Surrogate-model predictions

polar orthorhombic HfO2, Li on the Hf sublattice directly beside N occupying one O site | surrogate HSE06 | charge-conserving binding energy for Li_Hf(-3) + N_O(+3) → Li_Hf–N_O(0): 3.28 eV